Estimates, from a fitted model

ML-estimated band-gap energy [eV]
Dy$_{3.75}$Ce$_{0.25}$Te$_{3}$S$_{4}$, 1.21
V$_{2}$PdS$_{6}$, 0.56
Ba$_{0.25}$Ca$_{0.75}$Mg$_{2}$N$_{2}$, 2.95
EuHgSe$_{4}$Sn, 1.79
K2Mg(GeSe3)2 (P4/ncc), 2.09
CsSn$_{0.54}$Ge$_{0.46}$Br$_{3}$, 1.95
P$_{4}$Sn$_{3}$, 0.87
V2SO5, 1.32
Ba$_{2}$AlAg$_{5}$S$_{6}$, 2.14
Ag$_{2}$BaS$_{4}$Si, 2.40
ScCuAgS$_{3}$, 1.55
Ba$_{2.85}$Ag$_{0.15}$SnO, 0.53
Li2CaSnSe4 (Pna21), 2.16
Li$_{0.83}$Zn$_{0.2}$Ge$_{1.8}$Ga$_{0.17}$N$_{3}$, 3.61
Rb2Mg3Ge2S8, 3.40
Cs$_{0.94}$Rb$_{0.06}$SbSe$_{2}$, 1.68
Dy$_{2}$O$_{2}$(SeO$_{4}$), 4.69
CsCe$_{2}$S$_{3}$, 2.02
monoclinic KScGeS$_{4}$ (P2$_{1}$, monoclinic), 2.58
Nd3SmSi2S8Br4, 2.98
Rb$_{2}$As$_{2}$PdSe$_{6}$, 1.36
BInSCl2, 3.12
SrSn$_{0.5}$Ti$_{0.5}$S$_{3}$, 0.89
MnGa$_{0.01}$Sb$_{1.99}$S$_{4}$, 1.23
Zn$_{0.6}$Mn$_{0.4}$Ga$_{2}$Se$_{4}$, 2.42
Li0.02Na1.98BaNb2Se11, 1.46
Lu$_{3}$Bi$_{5}$O$_{12}$, 2.90
K$_{2}$ZrPbO$_{4}$, 3.38
Ag2ZnSn0.15Ge0.85S4, 2.41
SrTeTa$_{2}$O$_{9}$, 3.82
AgGa$_{0.95}$Al$_{0.05}$S$_{2}$, 2.72
Rb$_{3}$VO$_{4}$, 4.04